Values estimated by a neural network (not calculations).

When I41/amd TiO2(101) on P63mc ZnO(10-10) is calculated with ML-r2SCAN+rVV10 with HSE06 band edges, the VBO (TiO2 − ZnO) is -1.03 eV.
When the InGaP2 (100) [zincblende (110)]/YFeO3 (100) heterointerface is calculated with ML-r2SCAN+rVV10 with HSE06 band edges, the VBO (InGaP2 − YFeO3) is 2.25 eV.
We ran ML-r2SCAN+rVV10 with HSE06 band edges on the Zn2SiO4 (11-20)/YAlO3 (100) heterointerface and found that its VBO (Zn2SiO4 − YAlO3) is 0.01 eV.
When the BaB2Se6 (001)/CuBS2 (110) heterointerface is calculated with ML-r2SCAN+rVV10 with HSE06 band edges, the VBO (BaB2Se6 − CuBS2) is -0.09 eV.